Properties predicted by machine learning (not first-principles results)

Calculations on C₂₈H₂₄N₂O₄S₄ (space group P1̄, No. 2) with ML-r2SCAN+rVV10 shifted to the HSE06 gap yield an α_dir(589 nm) of 3.6 per μm.
Calculations on Cs2 O4 Te1 (space group Fddd, No. 70) with ML-r2SCAN shifted to the HSE06 gap yield an α_dir(589 nm) of 0.0 per μm.
With ML-r2SCAN+U shifted to the HSE06 gap, we obtain for TlW2RhO8 (space group P2/c) an α_dir(589 nm) of 0.0 per μm.
With ML-r2SCAN shifted to the HSE06 gap, we obtain for Ca₄Tl₅Ga₅F₂₄ (calcium thallium gallium fluoride) (space group P1̄, No. 2) an α_dir(589 nm) of 0.0 per μm.
With ML-r2SCAN+rVV10 shifted to the HSE06 gap, we obtain for RbNp3VHg2Br17 (space group P1) an α_dir(589 nm) of 1.1 per μm.
With ML-r2SCAN+rVV10 shifted to the HSE06 gap, we obtain for Br4 F2 Fr2 Ru1 (space group I4/mmm, No. 139) an α_dir(589 nm) of 0.0 per μm.
Calculations on KPb₂Cl₅ (potassium lead chloride) (space group P2₁/c, No. 14) with ML-r2SCAN+rVV10 shifted to the HSE06 gap yield an α_dir(589 nm) of 0.0 per μm.
Calculations on F5 Te2 V1 (space group P1̄, No. 2) with ML-r2SCAN+U+rVV10 shifted to the HSE06 gap yield an α_dir(589 nm) of 16.3 per μm.
With ML-r2SCAN shifted to the HSE06 gap, we obtain for SnNi₂F₈ (tin nickel fluoride) (space group I4̄2m, No. 121) an α_dir(589 nm) of 0.0 per μm.
With ML-r2SCAN shifted to the HSE06 gap, we obtain for BiGaTa₂O₈ (bismuth gallium tantalum oxide) (space group P3m1, No. 156) an α_dir(589 nm) of 0.0 per μm.
With ML-r2SCAN+rVV10 shifted to the HSE06 gap, we obtain for H13 N1 O5 Zn9 (space group P1̄, No. 2) an α_dir(589 nm) of 0.0 per μm.
With ML-r2SCAN+U+rVV10 shifted to the HSE06 gap, we obtain for Cs₂NaMoBr₆ (cesium sodium molybdenum bromide) (space group Fm3̄m, No. 225) an α_dir(589 nm) of 0.0 per μm.
With ML-r2SCAN+rVV10 shifted to the HSE06 gap, we obtain for Rb6Mg7Cd3TeSe12 (space group C2/m) an α_dir(589 nm) of 0.0 per μm.
With ML-r2SCAN+rVV10 shifted to the HSE06 gap, we obtain for Li₁₂H₁₃C₃₃N₈O₁₄ (space group P1̄, No. 2) an α_dir(589 nm) of 0.1 per μm.
With ML-r2SCAN shifted to the HSE06 gap, we obtain for AcHfGaO₅ (actinium hafnium gallium oxide) (space group P3₁, No. 144) an α_dir(589 nm) of 0.0 per μm.
With ML-r2SCAN shifted to the HSE06 gap, we obtain for NaLa3Cr2O11 (space group P-1) an α_dir(589 nm) of 0.0 per μm.